Q: What does ML-r²SCAN give for SrLi$_3$Rh in P2$_1$/m, No. 11?
A: The elastic tensor component C$_{12}$ is 18 GPa.

Q: What does ML-r²SCAN give for Sc4SnO in C2/c?
A: The elastic tensor component C$_{12}$ is 53 GPa.